Estimates for ideal, clean interfaces

With ML-estimated r2SCAN+rVV10, we obtain for the P-3m1 HfTe2(0001)/C2/m Ni3Sn4(001) interface a work of separation of 0.6 J/m². With ML-estimated r2SCAN+rVV10, we obtain for the Pm-3m PdCu3(111)/P63mc BeO(0001)A interface (remark: this method failed a lab check: work of separation) a work of separation of 1.8 J/m². With ML-estimated r2SCAN+rVV10, we obtain for Fm-3m Mg2Si(111) on Fm-3m Na2O(110) a work of separation of 1.4 J/m². With ML-estimated r2SCAN+rVV10, we obtain for the P63/mmc Cr2AlC(0001)/C2/c Nb2O5(100) interface (remark: this method failed a lab check: work of separation) a work of separation of 2.6 J/m². Calculations on the P42/mnm RuO2(110)/F-43m CdSe(100) interface with ML-estimated r2SCAN+rVV10 (remark: this method failed a lab check: work of separation) yield a work of separation of 1.2 J/m². Calculations on the P63/mmc AuSn(10-11)/P4/mmm K2PtCl4(201) interface with ML-estimated r2SCAN+rVV10 (remark: this method failed a lab check: work of separation) yield a work of separation of 0.3 J/m². Calculations on the Pnma BeAl2O4(100)/I4/mmm KAgO(110) interface with ML-estimated r2SCAN+rVV10 yield a work of separation of 1.4 J/m². With ML-estimated r2SCAN+rVV10, we obtain for I4/mmm MoSi2(110) on Pnma MoO3(100) (remark: this method failed a lab check: work of separation) a work of separation of 1.5 J/m². Calculations on Fm-3m NdSe(100) on Cmcm ZrSi2(001) with ML-estimated r2SCAN+rVV10 yield a work of separation of 1.5 J/m². With ML-estimated r2SCAN+rVV10, we obtain for the Fm-3m NaCl(100)/Fd-3m MgIn2S4(100) interface a work of separation of 0.2 J/m². With ML-estimated r2SCAN+rVV10, we obtain for the Pmc21 ScAlN2(100) [wurtzite (11-20)]/I41/amd ScVO4(110) interface a work of separation of 1.4 J/m². With ML-estimated r2SCAN+rVV10, we obtain for the Pmmn CuTe(001)/Fd-3m LaRu2(110) interface a work of separation of 1.9 J/m². Calculations on a Ba(110)/TiSi2(111) (C49 structure) stack with ML-estimated r2SCAN+rVV10 (remark: this method has passed no lab check, and failed one on pairs that react) yield a work of separation of 1.9 J/m². Calculations on a Cu3Au(111)/Mo-terminated SrMoO3(001) (cubic perovskite structure) stack with ML-estimated r2SCAN+rVV10 (remark: this method has passed no lab check, and failed one on pairs that react) yield a work of separation of 1.6 J/m². With ML-estimated r2SCAN+rVV10, we obtain for the Pnma MoGe2(100)/I4/mmm Y2BiO2(001) interface a work of separation of 2.5 J/m². With ML-estimated r2SCAN+rVV10, we obtain for the P-3m1 Ta2C(0001)/Pbcn W2C(010) interface a work of separation of 5.7 J/m². With ML-estimated r2SCAN+rVV10, we obtain for Fm-3m Pt(100) on P21/m HfSe3(001) (remark: this method failed a lab check: work of separation) a work of separation of 1.7 J/m². With ML-estimated r2SCAN+rVV10, we obtain for the Cmcm NiB(010)/C2/m BaBiO3(111) interface (remark: this method failed a lab check: work of separation) a work of separation of 1.8 J/m². With ML-estimated r2SCAN+rVV10, we obtain for the Pnma Ni2Ge(101)/Pnma Co2Si(101) interface a work of separation of 5.2 J/m². Calculations on the Cmcm CaAg(111)/Pm-3m Pd3Sn(100) interface with ML-estimated r2SCAN+rVV10 yield a work of separation of 2.9 J/m². Calculations on a Ru(0001)/LiYF4(112) (scheelite structure) stack with ML-estimated r2SCAN+rVV10 (remark: this method failed a lab check: a work of adhesion's change between two substrates) yield a work of separation of 0.6 J/m². With ML-estimated r2SCAN+rVV10, we obtain for the P63/mmc Tc(10-11)/Fm-3m Co(100) interface a work of separation of 5.2 J/m². With ML-estimated r2SCAN+rVV10, we obtain for the Fm-3m VH2(111)/Pm-3m TbHg(100) interface a work of separation of 2.5 J/m². Calculations on the Pm-3m LaSn3(100)/P21/c Ag2SiS3(001) interface with ML-estimated r2SCAN+rVV10 (remark: this method failed a lab check: work of separation) yield a work of separation of 1.2 J/m². With ML-estimated r2SCAN+rVV10, we obtain for the C2/c GdNbO4(010)/R-3m NaHF2(01-12) interface a work of separation of 0.6 J/m². With ML-estimated r2SCAN+rVV10, we obtain for the Fm-3m Rh(110)/P-3m1 La2O3(01-11) interface (remark: this method failed a lab check: work of separation) a work of separation of 1.6 J/m². Calculations on Pm-3m CoAl(100) on R-3m Cs2O(0001) with ML-estimated r2SCAN+rVV10 (remark: this method failed a lab check: work of separation) yield a work of separation of 0.5 J/m². Calculations on Zn(0001) on MoC(10−10) (tungsten carbide structure) with ML-estimated r2SCAN+rVV10 (remark: this method has passed no lab check, and failed one on pairs that react) yield a work of separation of 2 J/m². With ML-estimated r2SCAN+rVV10, we obtain for the P6/mmm HfB2(0001)/Pnma LaGaO3(001) interface (remark: this method failed a lab check: work of separation) a work of separation of 3.6 J/m². With ML-estimated r2SCAN+rVV10, we obtain for the P6/mmm CoSn(0001)/P63/mmc Ti(0001) interface a work of separation of 5.1 J/m². With ML-estimated r2SCAN+rVV10, we obtain for the P4/mmm PdHg(110)/P-6m2 ZrTe(10-10) interface a work of separation of 0.8 J/m². With ML-estimated r2SCAN+rVV10, we obtain for a Pb(111)/ZrO2(110) (polar orthorhombic hafnia structure) stack (remark: this method failed a lab check: a work of adhesion's change between two substrates) a work of separation of 0.6 J/m².